Estimated by a model fitted to DFT

With ML-estimated r2SCAN+rVV10, we obtain for a hexagonal cadmium(0001)/rhombohedral RbSmSe₂(101̄4) stack (remark: this method failed a lab check: work of separation) an ideal work of separation of 0.5 J m-2.